Machine-learning estimates, not calculations

estimated HSE06 run on 2H-WS2, Nb on the W sublattice paired with substitutional F on the S site at nearest-neighbour distance finished: binding energy (positive if they attract) (between neutral defects) = 1.61 eV